Within ML-r2SCAN, Ni6GeSi (P4/mmm) is found to have a shear modulus of 106 GPa.